Machine-learning estimates, not calculations

ML-predicted r2SCAN+rVV10 run on tetragonal WSi₂ (001) grown on hexagonal LiPd (101̄0) finished: ideal work of separation (W_sep) = 3.66 J/m²
ML-predicted r2SCAN+rVV10 run on orthorhombic Pd₂B (101) grown on bct In (101) finished: ideal work of separation (W_sep) = 2.19 J/m²
ML-predicted r2SCAN+rVV10 run on cubic ScAl₃ (100) grown on tetragonal PdHg (101) finished: ideal work of separation (W_sep) = 2.84 J/m²
ML-predicted r2SCAN+rVV10 run on Cmcm YGe3(010) on P63/mmc Be(0001) finished: ideal work of separation (W_sep) = 2.54 J/m²
ML-predicted r2SCAN+rVV10 run on R-3m NiCl2(0001) on Pn-3m Cu2O(110) finished: ideal work of separation (W_sep) = 0.53 J/m²
ML-predicted r2SCAN+rVV10 run on Pnma IrSi(101) on P4/mbm Ta3B2(110) finished: ideal work of separation (W_sep) = 5.43 J/m²
ML-predicted r2SCAN+rVV10 run on cubic Nb₃Ge (110) grown on hexagonal Cr₂AlC (101̄0) finished: ideal work of separation (W_sep) = 3.67 J/m²
ML-predicted r2SCAN+rVV10 run on GdFeO3-type SrRuO₃ (010) grown on tetragonal TiAl₃ (001) finished: ideal work of separation (W_sep) = 4.83 J/m²